Surrogate-model predictions

Q: What does surrogate r²SCAN+rVV10 give for the tetragonal Sr₂TiO₄(110)/orthorhombic BaCO₃(001) interface?
A: The work of separation is 0.7 J/m².

Task: estimate the surrogate r²SCAN+rVV10 result for the hexagonal SrPd₅(112̄1)/orthorhombic Ge₂ON₂(010) interface (remark: this method failed a lab check: work of separation).
Answer: work of separation 2.4 J/m²

Q: What does surrogate r²SCAN+rVV10 give for the tetragonal Zr₃GeO₈(101)/γ-Ca₂GeO₄(010) interface?
A: The work of separation is 2.2 J/m².

Q: What does surrogate r²SCAN+rVV10 give for the tetragonal FePt(100)/Td-TaIrTe₄(001) interface?
A: The work of separation is 1.6 J/m².

Q: What does surrogate r²SCAN+rVV10 give for the trigonal AgScSe₂(101̄0)/tetragonal Pr₂O₂Te(101) interface?
A: The work of separation is 0.9 J/m².

Task: estimate the surrogate r²SCAN+rVV10 result for the polar orthorhombic ZrO₂(110)/tetragonal PbTiO₃(100) interface.
Answer: work of separation 1.9 J/m²

Task: estimate the surrogate r²SCAN+rVV10 result for the rhombohedral BaTiO₃(112̄0)/cubic PbTiO₃(100) interface.
Answer: work of separation 1.6 J/m²

Q: What does surrogate r²SCAN+rVV10 give for P63/mmc Ti3AlC2(0001) on F-43m ZnSe(111)A (remark: this method failed a lab check: work of separation)?
A: The work of separation is 2.6 J/m².

Q: What does surrogate r²SCAN+rVV10 give for I4/mmm MoSi2(101) on P42/ncm AuI(001) (remark: this method failed a lab check: work of separation)?
A: The work of separation is 0.7 J/m².

Task: estimate the surrogate r²SCAN+rVV10 result for the 4H SiC(112̄0)/orthorhombic SnWO₄(010) interface.
Answer: work of separation 1.2 J/m²

Task: estimate the surrogate r²SCAN+rVV10 result for the hexagonal Ta₄AlC₃(0001)/cubic Na₂Se(110) interface (remark: this method failed a lab check: work of separation).
Answer: work of separation 1.3 J/m²

Q: What does surrogate r²SCAN+rVV10 give for the body-centered cubic W(111)/rhombohedral Ca₂AsI(101̄1) interface (remark: this method failed a lab check: work of separation)?
A: The work of separation is 1.5 J/m².

Task: estimate the surrogate r²SCAN+rVV10 result for P-31m Ta2N(0001) on Fm-3m Th(111).
Answer: work of separation 3.5 J/m²

Task: estimate the surrogate r²SCAN+rVV10 result for the cubic PmPo(100)/L12 ScRh₃(111) interface.
Answer: work of separation 2.5 J/m²

Q: What does surrogate r²SCAN+rVV10 give for the cubic NbC(100)/tetragonal K₂PtCl₄(001) interface (remark: this method failed a lab check: work of separation)?
A: The work of separation is 0.3 J/m².

Q: What does surrogate r²SCAN+rVV10 give for the hexagonal Zn(0001)/rhombohedral RbLuSe₂(101̄4) interface (remark: this method failed a lab check: work of separation)?
A: The work of separation is 0.5 J/m².